Estimates, from a fitted model

For each compound: ML-estimated E_g [eV]; ML-estimated thermal conductivity [W m⁻¹ K⁻¹]; ML-estimated bulk modulus [gigapascals]
HoNi0.736Rh0.184Sb: 0.34 5.3 98
NbTeH6C2Cl5: 2.00 1.21 10.8
FeBi3TeSeO11: 2.41 1.30 78
SiHg3.5Mg0.5S6: 2.16 0.55 46.9
AgCsMgS2: 3.25 0.62 25.6
Ag2ZnSn0.2Si0.8S4: 2.82 0.50 64
Y3BTeO9: 4.32 2.17 145
Tb(SbS2)2: 1.30 0.94 42.3
Na0.99K0.01Cl: 8.43 5.6 25.1
Na3P1.25InAs0.75O8: 4.73 2.17 65
H2GeSO6: 6.17 2.87 44.7
Pr0.25La1.75Se3: 1.65 0.95 68
AgCd2AlSe4: 1.86 0.97 53
CuZnMo3O8 (P63mc): 1.19 3.82 178
GeSb (germanium antimonide): 0.63 17.5 40.8
La2Be3Zn3As6: 0.49 2.76 71
cubic potassium calcium trifluoride: 10.87 4.36 50
In2Hg0.8Zn0.2Se4: 1.38 1.27 34.8
Rb2PtBr4Cl2O8: 2.49 0.94 15.9
LiCaAlO3: 6.91 4.12 91
HoIn0.5Fe0.5O3: 2.31 3.95 180
Pb0.69Mg0.31Se: 0.90 0.68 50
In3S14Si3Tl4Yb: 2.25 0.73 29.7
Sr2Ni0.42Zn0.58TeO6: 3.87 1.92 134